Estimated by a model fitted to DFT

Pm-3m TbZn(110) on Fd-3m LuIr2(100) by ML-predicted r2SCAN+rVV10 → interface separation energy 3.6 J/m^2
Cu3Au(111) on LiTaO3(11−20) (lithium niobate structure) by ML-predicted r2SCAN+rVV10 (remark: this method failed a lab check: a work of adhesion's change between two substrates) → work of interfacial separation per unit area 0.9 J/m^2
GeO2 (100) (rutile structure) covered by Co (0001) by ML-predicted r2SCAN+rVV10 (remark: this method failed a lab check: a work of adhesion's change between two substrates) → work of interfacial separation per unit area 1.3 J/m^2
P63/mmc VP(10-10) on P6/mmm LaCu2(10-10) by ML-predicted r2SCAN+rVV10 → interface separation energy 2.7 J/m^2
trigonal V6C5 (0001)/cubic Xe (110) by ML-predicted r2SCAN+rVV10 (remark: this method failed a lab check: work of separation) → interface separation energy 0.2 J/m^2
tetragonal FeGa3 (001)/cubic PbSe (100) by ML-predicted r2SCAN+rVV10 → interface separation energy 0.9 J/m^2
cubic SnTe (100)/hexagonal BeO (11-20) by ML-predicted r2SCAN+rVV10 → interface separation energy 0.3 J/m^2
face-centered cubic Ag (100)/cubic ScAl3 (110) by ML-predicted r2SCAN+rVV10 → interface separation energy 2.3 J/m^2
hexagonal CdS (10-10)/trigonal SrMg2As2 (10-11) by ML-predicted r2SCAN+rVV10 → interface separation energy 0.7 J/m^2
face-centered cubic Ag (111)/monoclinic YNbO4 (010) by ML-predicted r2SCAN+rVV10 (remark: this method failed a lab check: work of separation) → interface separation energy 0.5 J/m^2
P-3m1 ZrTe2(0001) on F-43m AlP(111)A by ML-predicted r2SCAN+rVV10 (remark: this method failed a lab check: work of separation) → interface separation energy 0.5 J/m^2
tetragonal Ba2CaWO6 (001)/rhombohedral B (10-11) by ML-predicted r2SCAN+rVV10 → interface separation energy 2.4 J/m^2